Within ML-PBEsol, tetragonal Sc₃NbN₄ (space group I4/mmm) is found to have an elastic shear modulus of 183 GPa. Within ML-r2SCAN+rVV10, SnSe₂ (0001) [P3̄m1] grown on ZrSi (111) [Cmcm] (remark: this method failed a lab check) is found to have a work of separation W_sep of 1.49 J m⁻². a-Ge–Si–Te (6 at.% Ge, 59 at.% Si and 35 at.% Te) was studied in ML-r2SCAN+rVV10 (remark: a learned potential made the glass), where its mass density ρm equals 3.92 g/cm3. YOF (0001) [R3̄m]/BaNiF₆ (112̄0) [R3̄m] was studied in ML-r2SCAN+rVV10 with HSE06 band edges, where its ΔEv (YOF relative to BaNiF₆) equals 2.86 eV. the β-Ga₁.₅Al₀.₅O₃/β-In₀.₅Al₀.₅GaO₃ interface, (010) orientation, at the in-plane lattice constant of β-AlGaO₃ was studied in an ML model of a dielectric-dependent hybrid with spin–orbit coupling (remark: this method failed a lab check), where its ΔEv (β-Al₀.₅Ga₁.₅O₃ relative to β-Al₀.₅In₀.₅GaO₃) equals -0.22 eV. Within ML-r2SCAN, amorphous Si41Y38Sc11Al10 oxide (remark: a learned potential made the glass) is found to have an estimated bandgap energy with band tails included of 4.56 eV. a Mo (110) [Im3̄m]/BN (110) [F4̄3m] Schottky contact was studied in ML-r2SCAN+rVV10 with HSE06 band edges (remark: this method failed a lab check), where its Schottky barrier Φn equals 3.06 eV. Within ML-r2SCAN with HSE06 band edges, Li incorporated on the Mg sublattice in tetragonal ordered Mg₀.₂₅Zn₀.₇₅Se (space group I4̄2m) (remark: further charges may be stable) is found to have a (-/0) charge transition level above the VBM of 0.35 eV. A neutral O-site vacancy in triclinic Ag₁₁Te₄O₁₆ (space group P1) (O-rich limit) was studied in ML-r2SCAN+U, where its defect formation enthalpy ΔHf equals 1.00 eV. Within ML-r2SCAN+rVV10, rhombohedral potassium hexachlorocadmate (space group R3̄c) is found to have a bulk modulus K of 21.5 GPa. Within ML-r2SCAN, the trigonal Be₃₅MoO₃₆ (011̄2) surface (space group P3m1) is found to have a γ_surf of 1.38 J m⁻². BaZrO₃ (100) [Pm3̄m]/LaAsTe (001) [Pnma] was studied in ML-r2SCAN+rVV10 with HSE06 band edges, where its ΔEv (BaZrO₃ relative to LaAsTe) equals -3.50 eV.